{"compound": "In0.5625Ga0.4375As/GaAs on In0.125Al0.875As(001)", "method": "ML-HSE06 + spin-orbit coupling", "remark": "this method failed a lab check", "valence band step from GaAs to In0.5625Ga0.4375As [eV]": 0.11}
{"compound": "Al0.5625Ga0.4375Sb/Al0.8125Ga0.1875Sb heterojunction grown on InP(001)", "method": "ML-HSE06 + spin-orbit coupling", "remark": "this method failed a lab check", "valence band step from Al0.8125Ga0.1875Sb to Al0.5625Ga0.4375Sb [eV]": 0.13}
{"compound": "In0.9375Ga0.0625As/AlAs0.25Sb0.75 heterojunction grown on GaSb(001)", "method": "ML-HSE06 + spin-orbit coupling", "remark": "this method failed a lab check", "valence band step from AlAs0.25Sb0.75 to In0.9375Ga0.0625As [eV]": -0.08}
{"compound": "GaAs0.5Sb0.5/In0.5625Al0.4375As on Ge(110)", "method": "ML-HSE06 + spin-orbit coupling", "remark": "this method failed a lab check", "valence band step from In0.5625Al0.4375As to GaAs0.5Sb0.5 [eV]": 0.66}
{"compound": "Si0.28125Ge0.71875/AlAs0.8125Sb0.1875 heterojunction grown on Si0.25Ge0.75(001)", "method": "ML-HSE06 + spin-orbit coupling", "remark": "this method failed a lab check", "valence band step from AlAs0.8125Sb0.1875 to Si0.28125Ge0.71875 [eV]": 0.55}
{"compound": "In0.125Ga0.875As0.5P0.5/Si0.46875Ge0.53125 heterojunction grown on InP(110)", "method": "ML-HSE06 + spin-orbit coupling", "remark": "this method failed a lab check", "valence band step from Si0.46875Ge0.53125 to In0.125Ga0.875As0.5P0.5 [eV]": -0.36}
{"compound": "GaSb/In0.125Al0.75Ga0.125Sb on Hg0.3125Cd0.6875Se(110)", "method": "ML-HSE06 + spin-orbit coupling", "remark": "this method failed a lab check", "valence band step from In0.125Al0.75Ga0.125Sb to GaSb [eV]": 0.30}
{"compound": "Zn0.1875Cd0.8125Se/Zn0.5625Mg0.4375S0.625Se0.375 heterojunction grown on InP(001)", "method": "ML-HSE06 + spin-orbit coupling", "remark": "this method failed a lab check", "valence band step from Zn0.5625Mg0.4375S0.625Se0.375 to Zn0.1875Cd0.8125Se [eV]": 0.51}